{"compound": "film of Sn3Pt on a-HfSiO4, with 2 O/nm² at the interface", "method": "ML-r²SCAN", "remark": "a learned potential made the glass", "unrelaxed work of separation [J/m²]": 0.95}
{"compound": "crystalline Ta3TiN4 on amorphous HfO2", "method": "ML-r²SCAN", "remark": "a learned potential made the glass", "unrelaxed work of separation [J/m²]": 1.28}
{"compound": "film of AgTi on a-Al2O3, with 2 O/nm² at the interface", "method": "ML-r²SCAN", "remark": "a learned potential made the glass", "unrelaxed work of separation [J/m²]": 2.16}
{"compound": "film of crystalline Pt3Ru on a-ZrO2, with 2 O/nm² at the interface", "method": "ML-r²SCAN", "remark": "a learned potential made the glass", "unrelaxed work of separation [J/m²]": 1.93}